Estimated by a model fitted to DFT

Compound & Functional & Remark & Result \\
\hline
ScTe(10$\bar{1}$3) on top of Pt$_3$Te$_4$(0001) & surrogate r2SCAN+rVV10 & - & work per unit area to separate the interface into two free surfaces 1.34 J m-2 \\
Cr(111) on top of PdTe$_2$(0001) & surrogate r2SCAN+rVV10 & - & work per unit area to separate the interface into two free surfaces 2.86 J m-2 \\
F-43m CdS(110) on Pnma ThS2(100) & surrogate r2SCAN+rVV10 & - & work per unit area to separate the interface into two free surfaces 0.36 J m-2 \\
Fm-3m Ca(100) on Pnma TiB(001) & surrogate r2SCAN+rVV10 & - & work per unit area to separate the interface into two free surfaces 2.04 J m-2 \\
TaRu(110) on top of K$_3$OI(100) & surrogate r2SCAN+rVV10 & this method failed a lab check: work of separation & work per unit area to separate the interface into two free surfaces 2.09 J m-2 \\
Rh$_2$P(111) on top of Ni$_3$Ge(110) & surrogate r2SCAN+rVV10 & - & work per unit area to separate the interface into two free surfaces 4.19 J m-2 \\
HfSi$_2$(101) with a CoAl(110) overlayer & surrogate r2SCAN+rVV10 & this method has passed no lab check, and failed one on pairs that react & reversible work per unit area to separate the interface into two free surfaces 3.18 J m-2 \\
YGe$_3$(010) on top of Co$_2$Si(001) & surrogate r2SCAN+rVV10 & - & work per unit area to separate the interface into two free surfaces 3.16 J m-2 \\
Cu$_3$Au(111) on top of AlP(111)B & surrogate r2SCAN+rVV10 & this method failed a lab check: work of separation & work per unit area to separate the interface into two free surfaces 1.74 J m-2 \\
Ni$_3$S$_2$(10$\bar{1}$1) on top of PaAs$_2$(001) & surrogate r2SCAN+rVV10 & - & work per unit area to separate the interface into two free surfaces 1.94 J m-2 \\
Pt$_2$Si$_3$(0001) on top of HfSe$_3$(10$\bar{1}$) & surrogate r2SCAN+rVV10 & this method failed a lab check: work of separation & work per unit area to separate the interface into two free surfaces 1.35 J m-2 \\
Zr$_2$Si(101) on top of Ni$_3$Sn$_4$(100) & surrogate r2SCAN+rVV10 & - & work per unit area to separate the interface into two free surfaces 3.28 J m-2 \\